Estimates, from a fitted model

# ML-estimated linear expansion coefficient [×10⁻⁶ K⁻¹]; ML-estimated energy of formation [eV/at.]; ML-estimated Young modulus [GPa]; ML-estimated bulk modulus K [GPa]
Y0.778Lu0.219Yb0.0027Mn0.0003VO4 | 4.6 -3.2 139 140
Ag15Si4 | 20 0.05 92 100
K2CoS2O | 24 -1.2 34.7 28
ErCa4Bi3O10 | 11 -2.5 89 67
CsH2PS4 | 29 -0.64 13.9 11
Br3C5O5RuSn | 23 -0.71 15.2 9
NTa8 | 6.5 -0.32 239 230
B6Cd9MgO22Te | 10 -2.0 98 110
TbMg0.06Cr0.94O3 [Pnma] | 9 -3.2 253 200
Au2O5Zr | 6.3 -1.5 167 160
FeTb4Zn | 13 -0.18 65 58
GdO8RbTe2 | 11 -1.9 86 71
BrTa | 19 -0.63 43.0 31
SrZrB2O6 | 7.5 -3.2 131 100
Ba2Nd0.5Dy0.5NbO6 | 8 -3.4 172 140
Eu3Fe3O14Ta2 | 6.4 -2.8 187 150
Cr0.9LaMg0.1O3 | 9 -3.2 238 180
I5RbZn2 | 29 -1.0 16.3 12
In2Sn2O7 | 9 -1.9 225 200
Na0.94Ti0.49Ni0.51O2 [R-3m] | 12 -2.3 163 110
Tm2Cr2SeO9 | 8 -2.6 191 150
Hf2AlSe | 10 -0.9 153 130
F7KPdZn | 19 -2.2 54 40
CaTi2P2O10 [Fdd2] | 7.6 -3.0 163 110